Rough figures, taken from calculations and perturbed at random

According to approximate HSE, the Zr_Al–C_O complex in α-aluminum oxide (space group No. 167) (remark: C_O–Zr_Al(+5) may not be converged; C_O–Zr_Al(+4) may not be converged; the host may rearrange around C_O–Zr_Al(+4); the host may rearrange around C_O–Zr_Al(+5)) has a charge-state transition level (5+/4+) under the CBM of 6.81 eV.
At the approximate HSE level, the O_i–P_Si complex in quartz (silicon dioxide) (space group No. 154) shows a charge-state transition level (0/-) under the CBM of 5.2 eV.